ML-r2SCAN+rVV10 with HSE06 band edges gives Pnma TiSi(110) on F-43m ZnSe(100) (remark: this method failed a lab check) an n-type Schottky barrier of 1.2 eV.
ML-r2SCAN meta-GGA predicts that TiGaGe (Cmcm, orthorhombic) has a bulk resistivity at room temperature of 21 μΩ cm.
an ML model of a dielectric-dependent hybrid + spin-orbit coupling predicts that BaxPb1−xSnO3 (x = 0.5)/lanthanum indate, (001) orientation, at the in-plane lattice constant of Sr0.5Ca0.5HfO3 (remark: this method failed a lab check) has a VBO (Ba0.5Pb0.5SnO3 − LaInO3) of -0.1 eV.
ML-r2SCANh predicts that CsRb4GeO3(NH)(NH2) (P-1, triclinic) has a predicted energy gap of 3.0 eV.
ML-r2SCAN meta-GGA gives PtTeSe (P213, cubic) a bulk elastic modulus of 94 GPa.
ML-r2SCAN+rVV10 predicts that melt-quenched amorphous tantalum zirconium scandium oxide (Ta0.52Zr0.32Sc0.16O2.18) (remark: a learned potential made the glass) has a Young's modulus of 112 GPa.
ML-r2SCAN+rVV10 gives BeCdSn2P4 (I-4, tetragonal) an isotopically pure average lattice thermal conductivity at 300 K (r2SCAN, BTE) of 20 W/mK.
ML-r2SCAN with HSE06 band edges gives substitutional Ca on the Sc site in scandia (C2/m, monoclinic) (Δμ at the growth limit of lowest defect ΔHf) (remark: further charges may be stable) a formation energy for EF in the middle of the band gap of 0.2 eV.
ML-r2SCAN with HSE06 band edges gives an O interstitial in BTO (R-3m, rhombohedral) (Δμ at the growth limit of lowest defect ΔHf) (remark: further charges may be stable) a formation energy for EF in the middle of the band gap of 2.7 eV.
ML-r2SCAN+rVV10 predicts that melt-quenched amorphous silicon aluminum bismuth oxide (Si0.48Al0.44Bi0.08O1.74) (remark: a learned potential made the glass) has a Young's modulus of 84 GPa.
ML-r2SCAN meta-GGA predicts that GaNbWO6 (P42nm) has an average electron effective mass of 3 mₑ.
ML-r2SCAN meta-GGA predicts that Lu2BeCu2Rh9C (P4/mmm, tetragonal) has a predicted energy gap of 0.0 eV.